Task: estimate the ML-r2SCAN+rVV10 result for monoclinic Br6 Lu1 Na3 (P21/c).
Answer: bulk modulus 22.2 GPa

Task: estimate the ML-r²SCAN result for AuAlSnS3 (Cmcm).
Answer: formation energy -0.67 eV/atom